None of the values below was calculated or measured; each is a machine-learned estimate of what the named method would yield. Some random noise has been added.

Next is the Hf–Cl complex (Hf_i–Cl_i) in Si, where ML-predicted HSE06 hybrid DFT puts the Eb for neutral defects (> 0 is attractive) at 0.9 eV.
Property: capture energy (drop in energy on adding one neutral interstitial to the neutral cluster); system: the complex formed when one Zr atom in an interstitial position joins a vacant site bordered by one Sb in substitutional positions in diamond-cubic Ge; ML-predicted HSE06 hybrid DFT value: about 2.66 eV.
Question: For Ba on Si's site next to Zn on Si's site in diamond cubic Si (Fd-3m), what is the binding energy of the complex for neutral pair from neutral constituents (positive if bound) in ML-predicted HSE06 hybrid DFT? Answer: 1.94 eV.
Going by ML-predicted HSE06 hybrid DFT, the E_bind (neutral defects, energy cost of separating the pair) for Be on Ge's site next to interstitial C in zinc-blende SiGe (F-43m, an ordered alloy) should be 2.2 eV.
